# Neural-network predictions for real and hypothetical materials

crystal, symmetry, functional, vib. free energy (50 K) [meV atom⁻¹]
Ti2Ca7Si3S17, "Cmmm, #65", ML-r2SCAN+rVV10, 43.6
Li2CoSnS4, P21/c, ML-r²SCAN, 42.6
MoZnMg2N4, "I-42m, #121", ML-r²SCAN, 75.7
K2O2, "Immm, #71", ML-r²SCAN, 43.4
spinel Hf3N4, -, ML-r²SCAN, 66.4
Ta6Sr4O19, "I23, #197", ML-r²SCAN, 63.1
Ac4P3Te, "Cmmm, #65", ML-r2SCAN+rVV10, 23.5
AuSrBaSb, "F-43m, #216", ML-r2SCAN+rVV10, 11.1